These calculated values have been blurred a little, so none is exact

approximate HSE06 gives substitutional C on the N site next to a N vacancy defect in h-BN (space group No. 194) (remark: C_N–v_N(-1) has rearranged away from the named sites; at or just beyond a band edge in HSE06) a (-1/-2) thermodynamic transition level above the valence band edge of 5.87 eV.
approximate HSE06 gives substitutional Nb on the Zr site next to substitutional Si on the Zr site in m-ZrO2 (remark: some electrons of Nb_Zr–Si_Zr(-2) may be the host's own) a (-2/-3) thermodynamic transition level above the valence band edge of 5.12 eV.
approximate HSE06 predicts that Mg on Si's site next to P on Si's site in 4H-SiC (space group P63mc) has a (0/-1) thermodynamic transition level above the valence band edge of 1.04 eV.
approximate HSE06 predicts that an O self-interstitial in monoclinic HfO2 (space group No. 14) has a (+2/+1) thermodynamic transition level above the valence band edge of 1.38 eV.
approximate HSE06 gives As on C's site next to S on C's site in C (space group Fd-3m) (remark: As_C–S_C(+3) may not be converged) a (+3/+2) thermodynamic transition level above the valence band edge of 0.89 eV.
approximate HSE06 gives substitutional C on the O site next to substitutional Zn on the Al site in corundum (Al2O3) a (+2/+1) thermodynamic transition level above the valence band edge of 2.45 eV.
approximate HSE06 gives substitutional Cd on the Ga site next to substitutional O on the P site in zinc blende GaP (space group No. 216) a (0/-2) thermodynamic transition level above the valence band edge of 1.55 eV.
approximate HSE06 gives substitutional Mg on the Ga site next to an As vacancy defect in zinc blende GaAs a (+2/0) thermodynamic transition level above the valence band edge of -0.01 eV.
approximate HSE06 gives substitutional Al on the Ga site next to substitutional Mg on the Ga site in beta-Ga2O3 a (+1/0) thermodynamic transition level above the valence band edge of 0.77 eV.
approximate HSE06 predicts that substitutional F on the O site next to substitutional Zr on the La site in hexagonal La2O3 (space group No. 164) has a (+2/+1) thermodynamic transition level above the valence band edge of 5.06 eV.
approximate HSE06 gives substitutional F on the O site next to substitutional Ga on the Hf site in HfZrO4 (space group No. 7) (alloy in an ordered configuration) a (+1/0) thermodynamic transition level above the valence band edge of 0.68 eV.
approximate HSE06 gives a substitutional Se impurity next to O at an interstitial site in c-Si a (+1/0) thermodynamic transition level above the valence band edge of 0.48 eV.